LuFeSnH (space group Pnma), H migration by the interstitial mechanism, path: the easiest | ML-r²SCAN on a learned potential's paths | migration barrier 0.5 eV
SrLaFeO4 (space group Pm), Sr vacancy migration, ion charge: 1, path: the easiest | ML-HSE06 on a learned potential's paths | migration barrier 2.3 eV
Ba2ZnO3 (space group C2/c), O vacancy migration, ion charge: -2, path: the easiest | ML-HSE06 on a learned potential's paths | migration barrier 0.5 eV
Ni7MnO8 (space group P213), O migration by the vacancy mechanism, charge: -2, path: the easiest | ML-HSE06 on a learned potential's paths | migration barrier 1.9 eV
Ac3SmAl4NiSnS14 (space group Ama2), Ni vacancy migration, ion charge: 2, path: the easiest | ML-r²SCAN on a learned potential's paths | migration barrier 1.5 eV
Zn6In2Hg3O12 (space group R-3m), Zn migration by the interstitial mechanism, charge: 2, path: the easiest | ML-r²SCAN on a learned potential's paths | migration barrier 0.8 eV
As2O5 (space group C2/m), O migration by the vacancy mechanism, charge: -2, path: the easiest | ML-r²SCAN on a learned potential's paths | migration barrier 1.0 eV
BaAsBSe4 (space group C2/m), Ba vacancy migration, ion charge: 2, path: the easiest | ML-r²SCAN+rVV10 on a learned potential's paths | migration barrier 0.9 eV
CaV4O9 (space group P4/n), Ca vacancy migration, ion charge: 2, path: the easiest | ML-r²SCAN+U on a learned potential's paths | migration barrier 4.4 eV
Mg3Si2 (space group P3), Mg migration by the interstitial mechanism, path: the easiest | ML-r²SCAN on a learned potential's paths | migration barrier 0.2 eV
Zn2TeS4Br2O3 (space group P-1), Zn vacancy migration, ion charge: 2, path: the easiest | ML-r²SCAN+rVV10 on a learned potential's paths | migration barrier 0.9 eV
LaSb5O12 (space group Imma), O migration by the vacancy mechanism, charge: -2, path: the easiest | ML-HSE06 on a learned potential's paths | migration barrier 0.9 eV
Y8Mg3Zr3ZnIn (space group C2), Y migration by the vacancy mechanism, path: the easiest | ML-r²SCAN on a learned potential's paths | migration barrier 0.6 eV
BaSn2O5 (space group C2/m), Ba vacancy migration, ion charge: 2, path: the easiest | ML-HSE06 on a learned potential's paths | migration barrier 2.6 eV
La3Pt2Si4 (space group C2/m), Si_i diffusion, path: the easiest | ML-r²SCAN on a learned potential's paths | migration barrier 0.9 eV
K3In2Te4 (space group P1), K vacancy migration, ion charge: 2, path: the easiest | ML-HSE06 on a learned potential's paths | migration barrier 0.4 eV
CaErCuTe2S (space group R3), Cu migration by the vacancy mechanism, charge: 1, path: the easiest | ML-r²SCAN+rVV10 on a learned potential's paths | migration barrier 0.7 eV
AuAg (space group Pm-3m), Au vacancy migration, path: the easiest | ML-r²SCAN on a learned potential's paths | migration barrier 0.6 eV
Li3MgMnN3 (space group R-3), Mg migration by the interstitial mechanism, charge: 2, path: the easiest | ML-HSE06 on a learned potential's paths | migration barrier 0.8 eV
Ho5GaS4 (space group I4/m), S vacancy migration, path: the easiest | ML-r²SCAN+rVV10 on a learned potential's paths | migration barrier 2.9 eV
Na3VSe4 (space group I-43m), Na vacancy migration, ion charge: 3, path: the easiest | ML-HSE06 on a learned potential's paths | migration barrier 0.2 eV
Sn3ZrO8 (space group P1), O migration by the vacancy mechanism, charge: -2, path: the easiest | ML-r²SCAN on a learned potential's paths | migration barrier 1.1 eV
MgSe (space group P6_3mc), Mg vacancy migration, ion charge: 2, path: the easiest | ML-r²SCAN on a learned potential's paths | migration barrier 0.7 eV
Ca5MgO6 (space group C2/m), O vacancy migration, ion charge: -2, path: the easiest | ML-r²SCAN on a learned potential's paths | migration barrier 1.5 eV
YS (space group Fm-3m), S_i diffusion, path: the easiest | ML-r²SCAN on a learned potential's paths | migration barrier 0.6 eV
K2MgBr2Cl2 (space group I4/mmm), Cl migration by the vacancy mechanism, charge: -1, path: the easiest | ML-HSE06 on a learned potential's paths | migration barrier 0.4 eV
Ac2Si2O7 (space group P-1), Ac migration by the vacancy mechanism, charge: 3, path: the easiest | ML-HSE06 on a learned potential's paths | migration barrier 2.4 eV
Zn2TiSiN4 (space group I-4), Zn migration by the interstitial mechanism, charge: 2, path: the easiest | ML-r²SCAN on a learned potential's paths | migration barrier 0.4 eV
Nb5S8 (space group C2/m), S migration by the vacancy mechanism, charge: -2, path: the easiest | ML-r²SCAN on a learned potential's paths | migration barrier 1.8 eV
Bi2NiO4 (space group Pnnm), Ni vacancy migration, ion charge: 2, path: the easiest | ML-r²SCAN on a learned potential's paths | migration barrier 1.9 eV
SrZn2MoN4 (space group Ama2), N vacancy migration, ion charge: -3, path: the easiest | ML-r²SCAN on a learned potential's paths | migration barrier 1.2 eV
Ni5Ge3 (space group C2/c), Ni vacancy migration, path: the easiest | ML-r²SCAN on a learned potential's paths | migration barrier 1.1 eV